Machine-learning estimates, not calculations

crystal & method & remark & work of separation [J/m²] \\
\hline
Pmmn TaNi3(100) on Fddd BaAu2P4(001) & ML-predicted r2SCAN+rVV10 & this method failed a lab check: work of separation & 2.85 \\
NiO(100) (Fm$\bar{3}$m)/CsBr(110) (Pm$\bar{3}$m) stack & ML-predicted r2SCAN+rVV10 & - & 0.41 \\
Bi(0001) on TaB(101) (CrB structure) & ML-predicted r2SCAN+rVV10 & this method has passed no lab check, and failed one on pairs that react & 1.51 \\
Cmcm CaTi2O4(021) on R-3m MgCN2(01-12) & ML-predicted r2SCAN+rVV10 & this method failed a lab check: work of separation & 1.61 \\
Fm-3m ThP(100) on Pm-3m FeRh(110) & ML-predicted r2SCAN+rVV10 & - & 2.32 \\
Pm-3m Ni3Ge(110) on P63/mmc Zr(10-10) & ML-predicted r2SCAN+rVV10 & - & 5.06 \\
Be(0001)/HfC(001) stack & ML-predicted r2SCAN+rVV10 & this method has passed no lab check, and failed one on pairs that react & 2.14 \\
YCuS$_{2}$(100) (Pnma)/Ge(100) (Fd$\bar{3}$m) stack & ML-predicted r2SCAN+rVV10 & - & 0.89 \\